# Neural-network predictions for real and hypothetical materials

Crystal, Space group, System, Method, Remark, Result
Mn6 Pt5 Ru2 Sb1 Y14, P4/mmm, -, ML-r²SCAN, -, plasma energy 2.64 eV
Al1 Sr1 Zn3, I4mm, -, ML-r²SCAN, -, bulk modulus B 56 GPa
Ba4 Ga3 Mg7 Pd14 Sr2, I4/mmm, -, ML-r²SCAN, -, bulk modulus B 51.0 GPa
"PtGe2/Si(110) contact, with segregated Sb", -, -, ML-r²SCAN, -, interface energy 0.60 J/m^2
InNb3O10, Pm, -, ML-r²SCAN, -, predicted band gap 2.00 eV
NiSb/CdSe(10-10) contact, -, -, ML-r²SCAN, -, interface energy 0.79 J/m^2
C3 In3 N9 Si1 Sn1, Pnma, -, ML-r2SCAN and r2SCAN+rVV10, -, static dielectric constant ε0 17.0
a-Sb14Te13Ti48Zn25, -, -, ML-r²SCAN, a learned potential made the glass, low-frequency dielectric constant 18.5
Cr2 O9 Se3, P6_3/m, "V_Se (q = 0), μ_Se at the Se-rich limit", ML-r²SCAN, -, energy of formation 3.74 eV
AgZr3Te6, P-31m, -, ML-r²SCAN, -, bulk modulus B 35.6 GPa
Mn1 Nb2 O9 Sr3, P-3m1, -, ML-r2SCAN+U, -, electron band mass 0.91 mₑ
amorphous Y95La5 oxide, -, -, ML-r2SCAN+rVV10, a learned potential made the glass, Young's modulus E 108 GPa